Surrogate-model predictions for known or invented materials (not first-principles results).

ML-DFT-HSE06 run on Tl₃AgO₂ (space group C2/m, no. 12) finished: predicted fundamental gap including spin–orbit effects = 1.1 eV